ML-DFT-r2SCAN predicts that crystalline Au3Mo on amorphous Al2O3 (remark: a learned potential made the glass) has a W_sep (unrelaxed) of 1.06 J m-2.
ML-DFT-r2SCAN predicts that Ag2 Se2 Sr1 [R-3m, no. 166] has a hole effective mass of 0.61 m_0.